Formula	Space group	Functional	Transverse sound speed [km/s]
Ca2FeAlO6	P21/c	ML-r²SCAN+U	5.00
SrMgPdAg	R3m, rhombohedral	ML-r2SCAN	1.98
ordered Ge₇Te₀.₅Se₃.₅	C2/m, monoclinic	ML-r2SCAN	2.07
LiHfO(PO₄)	P1, triclinic	ML-r2SCAN	3.13